Estimates for ideal, clean interfaces

Task: estimate the estimated r2SCAN+rVV10 result for Pm-3m ScRh3(100) on P-62m TaN(10-10).
Answer: separation work 4.5 J/m^2

Q: What does estimated r2SCAN+rVV10 give for Mo(111) on top of Li(111)?
A: The separation work is 2.38 J/m^2.

Task: estimate the estimated r2SCAN+rVV10 result for ScAl3(111) on top of Dy(0001).
Answer: separation work 2.44 J/m^2

Q: What does estimated r2SCAN+rVV10 give for Pm-3n V3Ge(110) on P4/mmm MnPt(101)?
A: The separation work is 4.31 J/m^2.

Task: estimate the estimated r2SCAN+rVV10 result for TiSb2(101) on top of ThSe2(100) (remark: this method failed a lab check: work of separation).
Answer: separation work 0.9 J/m^2

Q: What does estimated r2SCAN+rVV10 give for XeF2(101) on top of Li2Se(110)?
A: The separation work is 0.98 J/m^2.

Q: What does estimated r2SCAN+rVV10 give for TiW(110) [bcc (110)] on top of Cu2S(100) (remark: this method failed a lab check: work of separation)?
A: The separation work is 2.6 J/m^2.

Task: estimate the estimated r2SCAN+rVV10 result for Sb2Te(0001) on top of CuGaS2(110) (remark: this method failed a lab check: work of separation).
Answer: separation work 0.38 J/m^2

Task: estimate the estimated r2SCAN+rVV10 result for Pt(100) on top of MgAl2O4(100) (remark: this method failed a lab check: work of separation).
Answer: separation work 1.72 J/m^2

Q: What does estimated r2SCAN+rVV10 give for P4/mmm TiAlN2(001) [rock salt (100)] on F-43m CuCl(110) (remark: this method failed a lab check: work of separation)?
A: The separation work is 0.85 J/m^2.

Q: What does estimated r2SCAN+rVV10 give for Ba3SnO(111) on top of SnS2(0001) (remark: this method failed a lab check: work of separation)?
A: The separation work is 1.45 J/m^2.

Q: What does estimated r2SCAN+rVV10 give for RbLuO2(0001) on top of InF3(01-12)?
A: The separation work is 0.6 J/m^2.

Q: What does estimated r2SCAN+rVV10 give for TiGa3(001) on top of Li3PO4(101) (remark: this method failed a lab check: work of separation)?
A: The separation work is 0.63 J/m^2.

Q: What does estimated r2SCAN+rVV10 give for BaF2(111) on top of BaO2(001)?
A: The separation work is 0.57 J/m^2.

Q: What does estimated r2SCAN+rVV10 give for WSi2(001) on top of Dy(0001)?
A: The separation work is 3.87 J/m^2.

Q: What does estimated r2SCAN+rVV10 give for La2BiO2(101) on top of ErAs(100)?
A: The separation work is 0.95 J/m^2.

Task: estimate the estimated r2SCAN+rVV10 result for Cu2HgSiS4(110) on top of BaAu2O4(100).
Answer: separation work 1.37 J/m^2

Task: estimate the estimated r2SCAN+rVV10 result for Pm-3m Ti3AlC(110) on P63/mmc Er(0001).
Answer: separation work 3.37 J/m^2

Task: estimate the estimated r2SCAN+rVV10 result for Ba(110) on B-ended HfB2(0001) (aluminium diboride structure) (remark: this method has passed no lab check, and failed one on pairs that react).
Answer: ideal work of separation (W_sep) 3.14 J/m^2

Task: estimate the estimated r2SCAN+rVV10 result for P6/mmm TaB2(10-11) on R-3m Bi2GeTe4(0001) (remark: this method failed a lab check: work of separation).
Answer: separation work 0.69 J/m^2

Q: What does estimated r2SCAN+rVV10 give for Pd13Te3(111) on top of Sb2Te3(0001) (remark: this method failed a lab check: work of separation)?
A: The separation work is 1.6 J/m^2.

Task: estimate the estimated r2SCAN+rVV10 result for PrOI(001) on top of Ge(111).
Answer: separation work 0.24 J/m^2

Q: What does estimated r2SCAN+rVV10 give for Zr5Al3C(10-10) on top of trigonal Pr2O3(0001) (remark: this method failed a lab check: work of separation)?
A: The separation work is 1.58 J/m^2.

Task: estimate the estimated r2SCAN+rVV10 result for NbB2(0001) on top of SrCuAs(0001) (remark: this method failed a lab check: work of separation).
Answer: separation work 1.4 J/m^2